Output of a DFT surrogate for real and hypothetical materials (not simulated directly):

an ML model of a dielectric-dependent hybrid + SOC run on Ca0.5Pb0.5HfO3/Sr0.5Pb0.5Hf0.75Ti0.25O3 on Ba0.5Pb0.5TiO3(001) (remark: this method failed a lab check) finished: electron barrier from the first layer into the second = -1.08 eV
an ML model of a dielectric-dependent hybrid + SOC run on β-In2O3/β-AlIn0.25Ga0.75O3 on β-Ga2O3(010) (remark: this method failed a lab check) finished: electron barrier from the first layer into the second = 2.08 eV
an ML model of a dielectric-dependent hybrid + SOC run on Ba0.5Pb0.5SnO3/AgSbO3 on KTaO3(001) (remark: this method failed a lab check) finished: electron barrier from the first layer into the second = -1.88 eV
an ML model of a dielectric-dependent hybrid + SOC run on BaZrO3/BaSn0.5Ge0.5O3 on SrZr0.75Sn0.25O3(001) (remark: this method failed a lab check) finished: electron barrier from the first layer into the second = -3.14 eV
an ML model of a dielectric-dependent hybrid + SOC run on Na0.5Ag0.5NbO3/LaAlO3 on SrTiO3(001) (remark: this method failed a lab check) finished: electron barrier from the first layer into the second = 2.22 eV
an ML model of a dielectric-dependent hybrid + SOC run on β-Al0.75In0.25GaO3/β-Al1.25In0.5Ga0.25O3 on β-Al0.25Ga1.75O3(010) (remark: this method failed a lab check) finished: electron barrier from the first layer into the second = -0.14 eV
an ML model of a dielectric-dependent hybrid + SOC run on La0.5Bi0.5Ga0.25Sc0.75O3/BaZr0.75Hf0.25O3 heterojunction (substrate: LaScO3(001)) (remark: this method failed a lab check) finished: electron barrier from the first layer into the second = 0.35 eV
an ML model of a dielectric-dependent hybrid + SOC run on Y0.5Bi0.5ScO3/AgNbO3 on K0.5Na0.5Nb0.5Sb0.5O3(001) (remark: this method failed a lab check) finished: electron barrier from the first layer into the second = -2.12 eV
an ML model of a dielectric-dependent hybrid + SOC run on K0.5Na0.5TaO3/Ba0.5Pb0.5TiO3 heterojunction (substrate: Sr0.5Pb0.5ZrO3(001)) (remark: this method failed a lab check) finished: electron barrier from the first layer into the second = -0.40 eV
an ML model of a dielectric-dependent hybrid + SOC run on LaAl0.5In0.5O3/AgTa0.5Sb0.5O3 heterojunction (substrate: KNbO3(001)) (remark: this method failed a lab check) finished: electron barrier from the first layer into the second = -2.20 eV
an ML model of a dielectric-dependent hybrid + SOC run on PbHfO3/LaLu0.75Y0.25O3 heterojunction (substrate: SrSnO3(001)) (remark: this method failed a lab check) finished: electron barrier from the first layer into the second = 2.94 eV
an ML model of a dielectric-dependent hybrid + SOC run on YInO3/CaSnO3 heterojunction (substrate: PrScO3(001)) (remark: this method failed a lab check) finished: electron barrier from the first layer into the second = -1.07 eV